Surrogate-model predictions

Calculations on a nearest-neighbor pair of a Na interstitial and Ga at a B site in hexagonal BN with ML-HSE06 yield a pair binding energy (Ga_B(0) + Na_i(+1) → Ga_B–Na_i(+1)) of 0.53 eV.
With surrogate HSE06, we obtain for Si on interstitial sites [0] in monoclinic ZrO2 an activation energy for migration of 2.06 eV.